Estimates, from a fitted model

For each compound: ML-estimated bandgap [eV]; ML-estimated θ_D [K]
N6Al: 5.1, 322
Cu₈SnS₆ (F4̄3m): 1.3, 269
Pb₀.₈₁Sr₀.₁₉Se: 0.68, 181
Pb(SbS3)2: 1.5, 204
Sr₃YSc₃SeO₁₁: 4.5, 468
PbGa0.1Al1.9S4: 2.7, 247
Ti₂N₂O: 1.5, 628
Li0.48Na0.12Sn2As2: 0.8, 223
Ba₀.₉Eu₀.₁Cu₂GeSe₄: 1.9, 226
Ba₄LaSi₃AsSe₁₃: 2.1, 202
CrLaTeO₆: 3.0, 435
KYbSe₁.₈₈S₀.₁₂: 2.0, 206
ZnCd₂H₆C₁₂S₁₈: 2.5, 201
Al4GeC4: 2.3, 722
NaInS₁.₆₈Se₀.₃₂: 2.9, 276
Na₂SrNb₂O₇: 3.4, 482